Approximate values: calculated results with some random noise added.

For a system consisting of the complex formed by an O monovacancy and a F dopant on an O site in hafnon (hafnium silicate), the approximate HSE06 metastable E(1+/0) - E_VBM is 5.52 eV.
Approximate dielectric-dependent hybrid + spin-orbit coupling puts the valence band discontinuity ΔEv (positive if higher in KNbO3) for KNbO3/AgTaO3 on a (001) KNbO3 substrate at about -0.33 eV.
We report the approximate HSE06 impurity energy at the interface relative to the Si interior for the Si0.5Ge0.5/Si(110) heterojunction with As on an interfacial Ge or Si site (1.19×10¹⁴ per cm²) (remark: the alloy is an ordered stand-in) as about 0.07 eV.
In this work, the Eb (neutral defects, energy released on pairing) for the complex formed by a Ge monovacancy and a Sn dopant on a Ge site in zinc-blende GeSi (F-43m, an ordered alloy) (remark: Sn_Ge–v_Ge(0) can rearrange into a lower defect; Sn_Ge(0) can rearrange into a lower defect; v_Ge(0) can rearrange into a lower defect) at the approximate HSE06 level is 0.48 eV.
[approximate r2SCAN] The partitioning energy (bulk Al0.25Ga0.75N minus bulk GaN) for Sb in place of N at the interface of Al0.25Ga0.75N on GaN(0001) (2.85×10¹⁴ per cm²) is 0.58 eV.
As for a Σ5(310) grain boundary in W with B in hole 1, in a 2-fold cell, the mean segregation energy ΔE_seg per point defect with approximate r2SCAN comes out at about -4.54 eV.
The table lists the approximate r2SCAN partitioning energy (bulk In0.5Ga0.5As minus bulk InP) for H as an interstitial at the interface of In0.5Ga0.5As on InP(001) (1.43×10¹⁴ per cm²) as -0.08 eV.
